Learned estimates of DFT results for real and hypothetical materials (not simulated directly):

With ML-r²SCAN+rVV10, we obtain for Rb$_{2}$Si$_{2}$S$_{5}$ in C2/c, #15 an average electron effective mass of 1.08 m_0.
With ML-r²SCAN+rVV10, we obtain for MgBiKBr$_{6}$ in C2/m, #12 an average electron effective mass of 1.28 m_0.
Calculations on C$_{4}$H$_{24}$Al$_{2}$MgN$_{4}$ in P2$_{1}$2$_{1}$2, #18 with ML-r²SCAN+rVV10 yield an average electron effective mass of 0.78 m_0.
With ML-r²SCAN+rVV10, we obtain for Rb2Cs3InCl6 in P1 an average electron effective mass of 1.22 m_0.
With ML-r²SCAN+U, we obtain for VLiF$_{6}$ in P-1, #2 an average electron effective mass of 20.8 m_0.
Calculations on ZrCaO$_{3}$ in P4mm, #99 with ML-r2SCAN meta-GGA yield an average electron effective mass of 0.66 m_0.
With ML-r²SCAN+U, we obtain for RbUP$_{2}$O$_{8}$ in P-3m1, #164 an average electron effective mass of 3.1 m_0.
With ML-r²SCAN+rVV10, we obtain for FrK3Li2Ta2S8 in Fddd an average electron effective mass of 1.97 m_0.
Calculations on Mo$_{4}$Gd$_{3}$LaO$_{16}$F$_{4}$ in C2/m, #12 with ML-r2SCAN meta-GGA yield an average electron effective mass of 5.4 m_0.
With ML-r2SCAN meta-GGA, we obtain for RbKPuO3 in P21/m an average electron effective mass of 11.2 m_0.
Calculations on WTa$_{3}$Ca$_{7}$Sr$_{2}$N$_{13}$ in P2$_{1}$/c, #14 with ML-r2SCAN meta-GGA yield an average electron effective mass of 1.29 m_0.
Calculations on ZrZnAg$_{2}$S$_{4}$ in Pmn2$_{1}$, #31 with ML-r2SCAN meta-GGA yield an average electron effective mass of 1.18 m_0.
With ML-r²SCAN+U, we obtain for Fe$_{2}$Bi$_{2}$O$_{5}$ in Pna2$_{1}$, #33 an average electron effective mass of 0.73 m_0.
With ML-r²SCAN+rVV10, we obtain for BiLi$_{2}$Cs in P-3m1, #164 an average electron effective mass of 0.166 m_0.
Calculations on Au$_{2}$AgO$_{4}$ in I4$_{1}$/a, #88 with ML-r2SCAN meta-GGA yield an average electron effective mass of 3.5 m_0.
Calculations on RhRb$_{2}$Te$_{3}$O$_{12}$ in R-3m, #166 with ML-r2SCAN meta-GGA yield an average electron effective mass of 5.8 m_0.